1. Hf6MnNb intermetallic (Amm2): ML-DFT-r2SCAN resistivity times mean free path along worst axis 27.3 ×10⁻¹⁶ Ω m²